Surrogate-model predictions

{"formula": "monoclinic HfO2", "case": "complex of an In-for-Hf substitution and a Se-for-O substitution", "xc": "estimated HSE06", "E_bind for In(Hf)^{-1} + Se(O)^{0} -> (In(Hf)-Se(O))^{-1} (energy released on pairing) [eV]": 0.56}
{"formula": "monoclinic ZrO2", "sg": "P21/c", "case": "Se on O's site next to interstitial Cr", "xc": "ML-estimated HSE06", "remark": "shallow levels aren't counted", "(+3/+2) CTL above the VBM [eV]": 1.89}
{"formula": "4H-SiC", "sg": "P63mc", "case": "C on Si's site next to Zn on C's site", "xc": "ML-estimated HSE06", "E_bind for C(Si)^{0} + Zn(C)^{0} -> (C(Si)-Zn(C))^{0} (energy released on pairing) [eV]": 2.11}
{"formula": "Si", "case": "complex of substitutional Ag and the Cl interstitial", "xc": "ML-HSE06", "remark": "shallow levels aren't counted", "(0/-1) CTL above the VBM [eV]": 0.9}